Estimated by a model fitted to DFT

C2/m CoGe(100) on P6/mmm ThNi2(0001) by estimated r²SCAN+rVV10 => work of separation W_sep 4 J/m²
gold(111)/gallium antimonide (111)B interface by estimated r²SCAN+rVV10 (remark: this method failed a lab check: work of separation) => work of separation W_sep 1.3 J/m²
AlTi4N3(0001)/thulium(0001) interface by estimated r²SCAN+rVV10 => work of separation W_sep 3.3 J/m²
tantalum(110)/perovskite calcium stannate (100) interface by estimated r²SCAN+rVV10 (remark: this method failed a lab check: work of separation) => work of separation W_sep 3.6 J/m²
palladium ditelluride (0001)/barium stannate (100) interface by estimated r²SCAN+rVV10 (remark: this method failed a lab check: work of separation) => work of separation W_sep 0.5 J/m²
LaNi2(110)/YbIn(100) interface by estimated r²SCAN+rVV10 => work of separation W_sep 2.5 J/m²
Fd-3m TiW(100) [bcc (100)] on R-3m Bi2Te3(0001) by estimated r²SCAN+rVV10 (remark: this method failed a lab check: work of separation) => work of separation W_sep 2.3 J/m²
TbMg(100)/zinc metavanadate (201) interface by estimated r²SCAN+rVV10 (remark: this method failed a lab check: work of separation) => work of separation W_sep 3.7 J/m²
Pm-3m CoAl(110) on F-43m CdSe(100) by estimated r²SCAN+rVV10 (remark: this method failed a lab check: work of separation) => work of separation W_sep 1.8 J/m²
gold(100)/Ca2AsI(10-14) interface by estimated r²SCAN+rVV10 (remark: this method failed a lab check: work of separation) => work of separation W_sep 1.3 J/m²
NdMg2(110)/platinum disulfide (0001) interface by estimated r²SCAN+rVV10 (remark: this method failed a lab check: work of separation) => work of separation W_sep 2.1 J/m²
rubidium bromide (100)/Ba2ZrS4(001) interface by estimated r²SCAN+rVV10 => work of separation W_sep 0.6 J/m²